Neural-network predictions for possibly hypothetical materials (not simulated directly):

## BaCa(O2)2 (P-1)
ML-r²SCAN results
B_0: 79 GPa

## Ba2Pt2Ge (C2/c, monoclinic)
ML-r²SCAN results
plasma frequency: 2.38 eV

## Cs4ZnSnMo2Te2 (C2/m, monoclinic)
ML-r²SCAN results
average lattice thermal conductivity κ_L at 300 K without isotope scattering (Boltzmann transport equation, r2SCAN): 0.61 W/m·K

## tetragonal TiGa3(101) contact to orthorhombic Ba2ZnSb2(010)
ML-r2SCAN+rVV10 with HSE06 band edges results
remark: this method failed a lab check
electron injection barrier: 0.18 eV

## β-Al0.75In0.5Ga0.75O3/β-AlGaO3 heterostructure, coherently strained to (001)-oriented β-Al0.5In0.5GaO3
an ML model of a dielectric-dependent hybrid+SOC results
remark: this method failed a lab check
electron barrier from β-Al0.75In0.5Ga0.75O3 into β-AlGaO3: 0.66 eV

## a-Zn0.63Ti0.29Ga0.08O1.33
ML-r2SCAN+rVV10 results
remark: a learned potential made the glass
Young's modulus: 99 GPa

## Th3AlInCu6Se12 (I222, orthorhombic)
ML-r2SCAN+rVV10 results
electron band mass: 0.88 m₀

## NiSiAsP (Cc, monoclinic), nickel–silicon anti-site defect pair, charge: 0
ML-r²SCAN results
close anti-site pair energy: 1.93 eV

## Ga3Sb2 (Ibam)
ML-HSE results
estimated E_g: 0.00 eV

## Na4Zn2Sb2MoO11 (Pm, monoclinic)
ML-r²SCAN results
B_0: 120 GPa

## amorphous Nb69Ba31 oxide
ML-r2SCAN with HSE06's shift results
remark: a learned potential made the glass; this method failed a lab check
estimated Tauc gap: 4.53 eV

## amorphous Ag3S55Te42
ML-r2SCAN+rVV10 results
remark: a learned potential made the glass
Young's modulus: 17.0 GPa

## Rb2LaSb4O12F (R-3, rhombohedral)
ML-r2SCAN+rVV10 results
B_0: 57 GPa

## CeRuC2 (Amm2, orthorhombic), (100)-oriented surface
ML-r²SCAN results
surface formation energy: 1.60 J m-2

## Li(110) on a TiO2-terminated SrTiO3(001) substrate
ML-r2SCAN+rVV10 results
remark: this method failed a lab check
work of separation: 2.05 J m-2

## PbTiO3/Ca0.5Pb0.5Sn0.5Ti0.5O3 heterostructure, coherently strained to (001)-oriented LaScO3
an ML model of a dielectric-dependent hybrid+SOC results
remark: this method failed a lab check
electron barrier from PbTiO3 into Ca0.5Pb0.5Sn0.5Ti0.5O3: 0.94 eV

## CuHg2GaSe4 (I-4)
ML-r2SCAN+rVV10 results
B_0: 62 GPa

## Zn2CdSiS4 (Cmc21, orthorhombic)
ML-r2SCAN+rVV10 results
E_f: -0.73 eV/atom

## YZn3 contact on InAlP2(110)
ML-r²SCAN results
areal energy density of the interface: -0.05 J m-2

## Zn2GeO3 (Pna21, orthorhombic), (100)-oriented surface
ML-r²SCAN results
ionisation energy: 5.89 eV

## ordered Zr5.25Ti0.75NO (R32, rhombohedral)
ML-HSE results
estimated E_g: 0.00 eV

## crystalline Os3Ni electrode on Al2O3
ML-r²SCAN results
remark: a learned potential made the glass
unrelaxed work of separation: 1.39 J m-2

## amorphous As27Ge20Sb13S29Se11
ML-HSE results
remark: a learned potential made the glass
estimated electronic gap not counting tail states: 1.88 eV

## monolayer Bi2Te3 on Os(10-10)
ML-r2SCAN+rVV10 with HSE06 band edges results
remark: this method failed a lab check
electron injection barrier: -0.48 eV